Surrogate-model predictions for possibly hypothetical materials (not simulated directly)

Mg4Zn2GePbS8 (space group No. 44) by ML-HSE06 hybrid DFT -> predicted direct band gap 2.16 eV
IrCs2O2F2 (space group No. 14) by ML-r²SCAN+rVV10 and r²SCAN -> Frohlich coupling strength for holes 11.8
trigonal PtSe2 (0001) grown on B1 NaI (100) by ML-r²SCAN+rVV10 -> smallest cross-interface atomic separation 3.46 Å
SnS2 (space group No. 166), nitrogen substituting for sulfur (N(S)) by ML-r²SCAN+rVV10 with HSE06 band edges (remark: further charges may be stable) -> transition level ε(-1/0) measured down from the CBM 0.91 eV
BiMnS (space group P213) by ML-r2SCAN meta-GGA -> unscreened plasma energy of the conduction electrons 1.95 eV
Al9Nb2La3 (space group No. 71) by ML-r2SCAN meta-GGA -> heat of formation with spin-orbit effects included -0.40 eV/atom
Sn2VCl6 (space group Pmmm) by ML-r²SCAN+U+rVV10 -> cell volume per atom 26.3 Å3/atom
MgCuGa2 (space group Cmcm), neutral Mg vacancy by ML-r2SCAN meta-GGA -> change in net spin moment caused by a single vacancy 0.000 μ_B